A machine-learned model estimated all of the following values to approximate the stated functional; they are not calculations or measurements. Some random noise has been added.

What does ML-predicted HSE06 give for the pair binding energy (neutral defects, positive if bound) of a P–vacancy defect pair (P_O–V_O) in ferroelectric orthorhombic hafnium dioxide? about 3.4 eV.
Applied to the B(i)–C(i) center in zinc blende ZnTe, ML-predicted HSE06 gives the binding energy (positive if they attract) (between neutral defects) as about 4.61 eV.
The ML-predicted HSE06 pair binding energy for one tungsten atom adsorbed on the sheet next to one iron atom in place of a host Mo atom in 1L MoSe$_2$ (remark: all defects neutral) is 3.3 eV.
Estimated binding energy (neutral defects, positive if bound) for the Se-Ge pair (Se_O–Ge_Zr) in baddeleyite (ZrO2) (ML-predicted HSE06): 1.85 eV.
For a system consisting of the Re-H pair (Re_Hf–H_O) in m-hafnium(IV) oxide, the ML-predicted HSE06 binding energy Eb (neutral defects, energy released on pairing) is 0.81 eV.
For the binding energy (neutral defects, energy released on pairing) of the carbon–bismuth complex (C_i–Bi_O) in m-hafnium oxide, ML-predicted HSE06 yields about 1.7 eV.
The ML-predicted HSE06 number for the binding energy (positive if they attract) (between neutral defects) of the H–Sr complex (Hᵢ–Sr_Zn) in ZnTe (F4̄3m) is 0.8 eV.
We report the ML-predicted HSE06 binding energy of the complex (positive = bound) for neutral defects for a Ge vacancy complexed with P replacing Ge (V(Ge)–P(Ge)) in rutile GeO2 as 3.6 eV.
The ML-predicted HSE06 data give the binding energy Eb (neutral defects, energy cost of separating the pair) for interstitial Co next to interstitial Ni in alpha-quartz GeO2 (P3121) as about 1.69 eV.
